Rough figures, taken from calculations and perturbed at random.

At the approximate r2SCAN+rVV10 with HSE06 band edges level, the conduction band step from HfNI to PbI2 for the 2D heterostructure PbI2/HfNI is about 0.15 eV.
In the approximate r2SCAN+rVV10 with HSE06 band edges description of the 2D heterostructure PtTeSe/WTeS (remark: this method failed a lab check: barrier for holes), the valence band step from PtTeSe to WTeS is -0.55 eV.
Note on Ga substituting for Si in plane 3 (site 4, 4 Si neighbors) at the a-Ti0.33Si0.67/Si interface, sample 2: E_seg relative to the bulk with approximate r2SCAN (VASP, relaxed) is about -0.59 eV.
Evaluating the pairing energy for Fermi energy at the conduction band edge (energy released on pairing) for the tellurium-hydrogen pair (Te_As–H_i) in GaAs with approximate HSE gives 0.8 eV.
If approximate HSE is used for interstitial F at the Si0.75Ge0.25/Si(001) interface (1.69·10¹⁴ at./cm²) (remark: the alloy is an ordered stand-in), the resulting segregation energy from bulk Si is about -0.03 eV.
For Al in place of Ge or Si at the interface of Si0.5Ge0.5 on Si(001) (1.69×10¹⁴ per cm²) (remark: the alloy is an ordered stand-in), the segregation energy from bulk Si at the approximate r²SCAN level of theory is about -0.31 eV.
If approximate HSE is used for the indium-nitrogen pair (In_Zn–N_O) in ZnO, the resulting (+1/0) defect level above the top of the valence band is 0.2 eV.
For the calcium-tin pair (Ca_Ga–Sn_Ga) in beta-Ga2O3 (C2/m, #12), we find the approximate HSE pairing energy for Fermi energy at mid-gap (energy released on pairing) to be about -0.1 eV.
The approximate r2SCAN+rVV10 with HSE06 band edges prediction for the valence band step from RbHoS2 to AlSb of F-43m AlSb (110)/R-3m RbHoS2 (10-14) (remark: 4f levels left out) is 1.0 eV.
Note on the tin-vacancy pair (Sn_Ge–Va_Si) in zincblende Si0.5Ge0.5 (long-range-ordered alloy): (0/-1) defect level below the bottom of the conduction band with approximate HSE is 0.81 eV.
The conduction band step from AlSb to In0.1875Al0.8125P0.125Sb0.875 obtained with approximate HSE06+SOC for AlSb/In0.1875Al0.8125P0.125Sb0.875 on a (001) InAs substrate is about 0.05 eV.
